{"compound": "Mg6Sn5Hg2As9P", "space_group": "C2", "method": "ML-r2SCAN+rVV10", "hole effective mass mh* [mₑ]": 0.56}
{"compound": "Al2 Ge1 La2 S8", "space_group": "Cmc2_1", "system": "(221) facet, from the bulk band edges", "method": "ML-HSE06", "ionization energy [eV]": 6.72}
{"compound": "KTaSiS5", "space_group": "C2/m", "method": "ML-r²SCAN", "ε∞ (r2SCAN)": 6.16}
{"compound": "Ca6Hg3S3Cl8", "space_group": "P-421m", "method": "ML-HSE06", "estimated electronic band gap [eV]": 2.05}